Estimated by a model fitted to DFT

surrogate r2SCAN+rVV10 run on interface between RuAl (110) and MgSiN2 (100) (remark: this method failed its lab check) finished: interfacial cleavage energy = 2.22 J/m²
surrogate r2SCAN+rVV10 run on Os(0001) on CaTiO3(001) (orthorhombic perovskite structure) (remark: this method failed a lab check: a work of adhesion's change between two substrates) finished: interfacial cleavage energy = 1.51 J/m²
surrogate r2SCAN+rVV10 run on interface between CuAu (101) and YPO4 (100) (remark: this method failed a lab check: a work of adhesion's change between two substrates) finished: interfacial cleavage energy = 0.72 J/m²
surrogate r2SCAN+rVV10 run on Na (111) (Im-3m)/B6P (01-12) (R-3m) stack (remark: this method failed a lab check: work of separation) finished: work of separation (WoS) = 1.2 J/m²
surrogate r2SCAN+rVV10 run on BaPd (010) (Cmcm)/Li (100) (Im-3m) stack finished: work of separation (WoS) = 0.66 J/m²
surrogate r2SCAN+rVV10 run on BaBr2 (101) (Pnma)/K2PdCl4 (111) (P4/mmm) stack finished: work of separation (WoS) = 0.31 J/m²
surrogate r2SCAN+rVV10 run on Pm-3m YZn(100) on R-3c InF3(11-20) (remark: this method failed a lab check: work of separation) finished: work of separation (WoS) = 3.66 J/m²
surrogate r2SCAN+rVV10 run on Hf2Si (101) (I4/mcm)/Gd2BiO2 (103) (I4/mmm) stack finished: work of separation (WoS) = 2.33 J/m²
surrogate r2SCAN+rVV10 run on Fm-3m Pd(100) on Pm-3m AuZn(100) finished: work of separation (WoS) = 4.15 J/m²
surrogate r2SCAN+rVV10 run on Cu3PSe4 (010) (Pmn21)/Sb2Te2Se (0001) (R-3m) stack finished: work of separation (WoS) = 0.27 J/m²
surrogate r2SCAN+rVV10 run on CuI (110) (F-43m)/Zn2SnO4 (001) (Imma) [spinel (100)] stack finished: work of separation (WoS) = 0.82 J/m²
surrogate r2SCAN+rVV10 run on YH2 (111) (Fm-3m)/KInTe2 (211) (I4/mcm) stack (remark: this method failed a lab check: work of separation) finished: work of separation (WoS) = 0.92 J/m²